At the ML-r²SCANh level, Cr4Cs2O13 (P21/c) (remark: without LO-TO splitting) shows a top optical phonon of 1095 cm-1. According to ML-r²SCAN with hybrid band edges, single-layer WS2 covered by a-Hf0.6Nb0.4O2.2 (remark: a learned potential made the glass; this method failed a lab check) has an electron barrier of 0.69 eV.